Estimates, from a fitted model

compound | ML-estimated fundamental band gap [electron-volts]
Na2Pd3S4 is 1.28
Al2AgCl7 is 5.30
bismuth selenochloride is 1.52
Ca$_2$YTaO$_6$ (calcium yttrium tantalum oxide) is 4.67
HgCo$_2$Se$_4$ (mercury cobalt selenide) is 0.52
La$_4$Ti(SeO)$_4$ is 0.51
TiCo$_{0.37}$Ni$_{0.63}$O$_3$ (titanium cobalt nickel oxide) is 2.27
La4YInS9 is 2.24
C$_{3.98}$Cl$_{0.02}$H$_{11}$AuBIN$_2$ is 2.79
Eu$_3$Ag$_2$Si$_2$S$_8$ is 2.32
Sr$_2$Pr$_3$Sb$_3$O$_{14}$ is 4.25
Ba$_8$Pr$_2$Nb$_2$Cl$_6$O$_{13}$ is 3.94
PrScCl$_6$ (praseodymium scandium chloride) is 5.11
Rb2Nd2Ti3O10 is 3.39
Hf$_3$Ni$_3$AgF$_{20}$ (hafnium nickel silver fluoride) is 4.34
KV$_2$Br$_{0.4}$I$_{2.6}$O$_{13}$ is 2.35
Li$_{0.8}$Cu$_{1.2}$ZnSnS$_4$ is 1.77
Ba$_2$ZnO$_2$Cu$_2$S$_2$ is 2.59
BaSnP$_{1.9}$As$_{0.1}$O$_8$ is 5.00
Pb$_{0.95}$Eu$_{0.05}$Te$_{0.55}$Se$_{0.35}$S$_{0.1}$ is 0.40
YbPd3I4 is 1.59
MnS$_2$O$_7$ is 6.03
Sc0.8Y0.2N is 1.32
Hg3PSe4Br is 2.25
SrMg$_2$V$_2$O$_8$ (strontium magnesium vanadium oxide) is 3.27
CsFeBaO3 is 2.70
Ag$_{1.99}$Li$_{0.01}$SrGeS$_4$ [No. 121] is 1.81
Ta$_2$Cd$_3$Se$_9$ (tantalum cadmium selenide) is 1.40
Cr$_{0.6}$Dy$_{0.4}$VO$_4$ (chromium dysprosium vanadium oxide) is 2.20
BaCo2Se2O is 0.93
InAl(AgTe$_2$)$_2$ is 1.53
Mn$_2$FeOsO$_6$ (manganese iron osmium oxide) [No. 14] is 1.03